Machine-learning estimates, not calculations

When In(101)/spinel-type ZnAl2O4(001) is calculated with ML-r²SCAN+rVV10 (remark: this method failed a lab check: a work of adhesion's change between two substrates), the interfacial cleavage energy is 0.49 J m-2.

We ran ML-r²SCAN+rVV10 on RbLaS2(10-14) [R-3m] with a Sn(110) [I41/amd] overlayer (remark: this method failed a lab check: work of separation) and found that its work of separation (WoS) is 0.46 J m-2.

We ran ML-r²SCAN+rVV10 on P-6m2 NbN(10-10) on P4/mmm TaRu(101) and found that its work of separation (WoS) is 3.52 J m-2.

We ran ML-r²SCAN+rVV10 on AlSb(110) [F-43m] with an OsAl2(001) [I4/mmm] overlayer and found that its work of separation (WoS) is 1.37 J m-2.